Neither calculated nor measured, every value below is a machine-learned model's estimate of what the named method would find. Some random noise has been added.

When arsenic substituting for Se immediately neighbouring an extra platinum atom on the monolayer in ML MoSe2 is treated with ML-HSE06, the neutral complex binding energy is 1.74 eV.
Going by ML-r²SCAN, the relaxed interfacial work of separation for Cu(111) on ZrN(110) with sulfur at a coverage of 0.36 ML trapped beneath the film (remark: not checked against measurements) should be 1.2 J/m².
Note on interstitial chlorine at an interface site in the LaPd3/SiGe(001) stack (remark: an idealized interface): interfacial segregation energy (energy at the preferred interface site, taking the semiconductor interior as zero) with ML-r²SCAN is about -4.1 eV.
The ML-r²SCAN number for the work of adhesion (energy per area to part the interface into relaxed surfaces, leaving the impurity where the energy is lower) of LiF(110) coated with Cu(111), with 0.60 ML of hydrogen at the boundary (remark: not checked against measurements) is 0.3 J/m².
Our ML-r²SCAN estimate of the segregation energy (final minus initial energy as the dopant leaves the semiconductor interior for the best interface site) for Mo3Ge (A15) on Si(111) with magnesium on the Si sublattice at the interface (remark: an idealized interface) is -3.14 eV.
We consider Si2N2O(110) covered first with 4.6 atoms of nitrogen per square nanometre and then with Cr(110) (remark: this method failed its lab check), for which the ML-r²SCAN+rVV10 relaxed work of separation is about 1.7 J/m².
For the gold–molybdenum complex (Auᵢ–Mo_{Ge}) in diamond-cubic Ge, ML-HSE06 gives the binding energy of the complex (neutral pair from neutral constituents, positive = bound) as 1.19 eV.
ML-HSE06 puts the E_bind for neutral pair from neutral constituents (isolated defects minus complex) for substitutional Fe on the Ge site neighboring an Al interstitial defect in zinc-blende SiGe (ordered alloy) at about 2.5 eV.
System: the tantalum interstitial in the interfacial region of Sc3Si5/Si(001) (remark: an idealized interface); functional: ML-r²SCAN; segregation energy per atom (most stable interface position minus a position inside the semiconductor): about -2.1 eV.
For W(110) in contact with V2C(111) across an interface containing a sheet density of 3.4e14 hydrogen atoms per cm² (remark: not checked against measurements), the ML-r²SCAN separation energy per unit area (after relaxation, impurity kept on the side that minimizes the energy) is 3.63 J/m².
For the ($\mathrm{P_{Zn}}$–$\mathrm{v_{Zn}}$) defect complex in zincblende zinc sulfide (F$\bar{4}$3m), ML-HSE06 gives the binding energy E$_b$ (isolated defects minus complex) for neutral pair from neutral constituents as 4.4 eV.
In the case of an interface holding 1.5e14 chlorine atoms per square centimetre between TiAl(101) and CaO(001) (remark: this method failed a lab check: a work of adhesion's change between two substrates), the relaxed separation energy per unit area from ML-r²SCAN+rVV10 is about 0.5 J/m².
We report the ML-r²SCAN interface segregation energy (referenced to the dopant inside the semiconductor, negative if the best interface site attracts it) for interstitial tantalum at the plane of contact between FeB4 and SiGe(001) (remark: an idealized interface) as about -3.5 eV.
For PtSi(111) coated with Bi(0001), with 0.86 ML of nitrogen at the boundary (remark: this method has passed no lab check, and failed one on pairs that react), ML-r²SCAN+rVV10 gives the relaxed work of separation (impurity left on the energetically preferred surface) as 0.8 J/m².
For a complex of one vacancy and one Se and two Ge on adjoining lattice sites in silicon-I (remark: all defects neutral), the cumulative binding energy at the ML-HSE06 level of theory is about 3.74 eV.
Next is the Zr0.9Al0.1O1.95/Si(001) heterointerface hosting the magnesium-on-Si substitution (remark: an idealized interface; a learned potential made the glass), where ML-r²SCAN puts the segregation energy (minimum dopant energy over interface sites minus its energy within the semiconductor) at -0.9 eV.
The ML-r²SCAN+rVV10 work of separation (relaxed, with the impurity staying on whichever surface gives the lower energy) for VB(111) coated with Au(001), with an amount of sulfur equivalent to 2/3 ML at the boundary (remark: this method has passed no lab check, and failed one on pairs that react) is 0.7 J/m².
The ML-r²SCAN best-site segregation energy (interface minus semiconductor interior) for a single magnesium atom replacing Si at the interface between Ta2Ni and Si(001) (remark: an idealized interface) is -3.22 eV.
